Neural-network predictions for possibly hypothetical materials.

With ML-DFT (r2SCAN), we obtain for ThNi4(100) in P4/mbm, no. 127 a vacuum work function of 3.81 eV.
Calculations on the a-ZrO2–Ba3V interface with ML-DFT (r2SCAN) (remark: a learned potential made the glass; this method failed a lab check) yield an effective work function of 3.55 eV.
Calculations on N and O on each other's sites in C14H28Sc3N6O20P4 in P-1 (charge: 0) with ML-r²SCAN+rVV10 yield a total energy change on exchanging the positions of two nearby atoms of 0.78 eV.
With ML-DFT (r2SCAN), we obtain for the (100) surface of Rb6Sn8SbBr24 in C2/c an ionization potential of 5.16 eV.